Output of a DFT surrogate (not simulated directly).

Compound & Space group & Theory & Cohesive energy E$_c$ [eV per atom] \\
\hline
tetragonal PtCoIr$_2$ & I$\bar{4}$m2 & ML-r2SCAN & 6.15 \\
Cs2CrO4 & Pnma & ML-r2SCAN & 4.47 \\
PdPt2Ag12Cu21 & P-3m1 & ML-r2SCAN & 3.63 \\
trigonal Ga$_2$ThSe$_4$ & P$\bar{3}$m1 & ML-r²SCAN+rVV10 & 4.40 \\
CsKTl2Br4 & P2/m & ML-r²SCAN+rVV10 & 2.98 \\
trigonal Ag$_6$PdCl$_8$ & P$\bar{3}$1m & ML-r2SCAN & 2.77 \\
orthorhombic CsRbZnF$_5$ & Pmmm & ML-r2SCAN & 3.42 \\
tetragonal Zn$_3$Pd & P4/mmm & ML-r2SCAN & 2.40 \\
monoclinic Ca$_2$InScSe$_4$ & P2/m & ML-r2SCAN & 4.38 \\
triclinic FeSb$_3$C$_8$N$_8$H$_{20}$Br$_{24}$ & P1 & ML-r²SCAN+rVV10 & 3.49 \\
orthorhombic LaNiGa$_2$ & Cmmm & ML-r2SCAN & 4.22 \\
rhombohedral Ca$_2$IrAl & R3m & ML-r²SCAN+rVV10 & 4.43 \\
orthorhombic TcFeGa$_2$ & Pmmm & ML-r2SCAN & 4.23 \\
monoclinic NaTiBi & C2/m & ML-r²SCAN+rVV10 & 3.20 \\
orthorhombic KAg$_2$S$_2$ & Pbca & ML-r²SCAN+rVV10 & 3.18 \\
triclinic LiCa$_6$InGa$_4$Fe$_7$ & P1 & ML-r2SCAN & 3.34 \\
triclinic Tl$_2$InGaTeSe$_3$ & P1 & ML-r2SCAN & 2.98 \\
hexagonal SrPd$_3$In$_2$ & P6/mmm & ML-r2SCAN & 3.85 \\
monoclinic Ti$_7$HgO$_{15}$ & P2$_1$ & ML-r2SCAN & 6.36 \\
hexagonal In$_2$MgRh$_3$O$_8$ & P6$_3$/mmc & ML-r2SCAN & 4.70 \\
Sr5Si4 & C2/m & ML-r2SCAN & 3.59 \\
orthorhombic MgPdIn$_2$ & Cmcm & ML-r2SCAN & 3.09 \\
monoclinic Ca$_4$PF$_5$ & P2/m & ML-r²SCAN+rVV10 & 5.19 \\
trigonal Cs$_3$RbNa$_2$Sb$_2$ & P3m1 & ML-r²SCAN+rVV10 & 1.94 \\
monoclinic Sr$_2$UN$_2$Se$_2$ & C2/m & ML-r2SCAN & 5.19 \\
Ca17In7SnF51 & P4/nmm & ML-r2SCAN & 4.97 \\
K2U3O8(TeO3)2 & P-1 & ML-r2SCAN & 5.53 \\
SePt4Au & P4/mmm & ML-r2SCAN & 4.78 \\
SbHf5Si5BO24 & Imm2 & ML-r²SCAN+rVV10 & 6.95 \\
cubic TiNiPtHg & F$\bar{4}$3m & ML-r2SCAN & 4.21 \\
Ca2YHf3Mn6 & Pma2 & ML-r2SCAN & 3.95 \\
orthorhombic Ag$_2$SnTe$_2$O & Cmc2$_1$ & ML-r²SCAN+rVV10 & 3.24 \\